Estimates, from a fitted model

Columns: ML-estimated second-order elastic constant C44 [GPa]; ML-estimated volume per atom V₀ [Å³/atom]
Nb$_{3.3}$Al$_{0.7}$ 42, 17.61
RhHo$_2$ 10, 23.6
Ga0.7Sc0.3VO4 43, 12.29
La$_{0.4}$Pr$_{1.6}$Ir$_2$O$_7$ 69, 12.72
K6CdCl8 [Fm-3m] 7.1, 29.9
Gd$_{0.91}$Sc$_{0.09}$ 23, 32.2
V$_3$Zr$_2$KO$_{12}$ 30, 15.94
Cu$_2$AlCo 100, 12.03